These calculated values have been blurred a little, so none is exact.

The table lists the approximate DFT (r2SCAN) (1-/2-) thermodynamic transition level above the valence band edge for Zn vacancy in zinc-blende ZnSe (F-43m) as about 0.5 eV.
Approximate DFT (r2SCAN) | Y<sub>Hf</sub>-Ta<sub>Hf</sub> in baddeleyite-type HfO<sub>2</sub> | (1-/2-) thermodynamic transition level above the valence band edge | 4.5 eV
System: Ga<sub>Si</sub>-B<sub>Si</sub> in 4H-SiC; functional: approximate DFT (r2SCAN); acceptor ionization energy (0/1-): 0.5 eV.
When V<sub>As</sub>-C<sub>As</sub> in cubic BAs (remark: C_As–v_As(-1) can rearrange into a lower defect; C_As–v_As(-2) can rearrange into a lower defect; at or just beyond a band edge in HSE06) is treated with approximate hybrid DFT (HSE06), the (1-/2-) thermodynamic transition level above the valence band edge is about 2.34 eV.
Note on S<sub>C</sub>-B<sub>C</sub> in 4H-SiC: acceptor ionization energy (0/1-) with approximate hybrid DFT (HSE06) is 3.00 eV.
Note on V<sub>O</sub>-Sc<sub>Hf</sub> in baddeleyite-type HfO<sub>2</sub>: (1-/2-) thermodynamic transition level above the valence band edge with approximate hybrid DFT (HSE06) is about 5.9 eV.
Within approximate PBE0, the (3+/2+) thermodynamic transition level above the valence band edge for Sc<sub>Hf</sub>-N<sub>O</sub> in ordered Hf<sub>0.5</sub>Zr<sub>0.5</sub>O<sub>2</sub> (Pc, No. 7, alloy with ordered site occupancy) comes to 2.1 eV.
The short answer is that the approximate DFT (r2SCAN) (2+/0) thermodynamic transition level above the valence band edge for H<sub>i</sub>-N<sub>O</sub> in monoclinic HfO<sub>2</sub> (P2<sub>1</sub>/c, No. 14) is 0.3 eV.
Note that the approximate DFT (r2SCAN) (1-/2-) thermodynamic transition level above the valence band edge for a vacancy of Ca next to interstitial F in CaF2 (Fm-3m) is about 1.39 eV.
The value we adopt for the approximate PBE0 (2+/0) thermodynamic transition level above the valence band edge of Ge<sub>Y</sub>-F<sub>O</sub> in cubic Y<sub>2</sub>O<sub>3</sub> is 3.68 eV.
For the (2+/1+) thermodynamic transition level above the valence band edge of La on Al's site next to Y on Al's site in α-Al2O3 (R-3c), approximate DFT (r2SCAN) yields -0.58 eV.
Result for Zn<sub>Al</sub>-Y<sub>Al</sub> in corundum (Al<sub>2</sub>O<sub>3</sub>), approximate PBE0 level, (2+/1+) thermodynamic transition level above the valence band edge: about 0.70 eV.
Density functional theory with approximate PBE0 puts the (1-/3-) thermodynamic transition level above the valence band edge for O<sub>N</sub> in sinoite (Si<sub>2</sub>N<sub>2</sub>O) (remark: some electrons of O_N(-3) may be the host's own) at about 6.8 eV.
The approximate hybrid DFT (HSE06) (1+/0) thermodynamic transition level above the valence band edge for Cu<sub>i</sub>-Al<sub>Si</sub> in alpha-quartz SiO<sub>2</sub> (P3<sub>2</sub>21, No. 154) is about 2.6 eV.
